Estimated by a model fitted to DFT

[surrogate r2SCAN+rVV10] I4/mmm TiAl3(101) on Fd-3m LuIr2(111): work of separation = 4.5 J/m2
[surrogate r2SCAN+rVV10] film of CaAl4O7(100) (C2/c) on MgF2(101) (P4_2/mnm): work of separation = 0.98 J/m2
[surrogate r2SCAN+rVV10] film of TbZn(110) (Pm-3m) on AuZn(110) (Pm-3m): work of separation = 2.47 J/m2
[surrogate r2SCAN+rVV10] Ce(111) on a Hf-ended SrHfO3(101) substrate (remark: this method failed a lab check: a work of adhesion's change between two substrates): work of separation = 1.84 J/m2
[surrogate r2SCAN+rVV10] film of Mo3Ga(111) (Pm-3n) on V3Ge(111) (Pm-3n): work of separation = 5.65 J/m2
[surrogate r2SCAN+rVV10] film of TbZn(100) (Pm-3m) on Cu(100) (Fm-3m): work of separation = 3.34 J/m2
[surrogate r2SCAN+rVV10] film of Rh2S3(100) (Pbcn) on AlSb(110) (F-43m): work of separation = 1.12 J/m2
[surrogate r2SCAN+rVV10] film of V2O5(001) (P2_1/m) on KBr(110) (Fm-3m): work of separation = 0.28 J/m2
[surrogate r2SCAN+rVV10] film of BaSiF6(10-10) (R-3m) on Y2Ti2O7(100) (Fd-3m): work of separation = 0.94 J/m2
[surrogate r2SCAN+rVV10] film of BaNb7O9(001) (P4/mmm) on Co2FeAl(111) (Fm-3m): work of separation = 2.09 J/m2
[surrogate r2SCAN+rVV10] I4/mmm In(110) on Cmcm HfSi2(001): work of separation = 1.45 J/m2
[surrogate r2SCAN+rVV10] film of CuRhO2(10-14) (R-3m) on RbErO2(0001) (R-3m): work of separation = 0.76 J/m2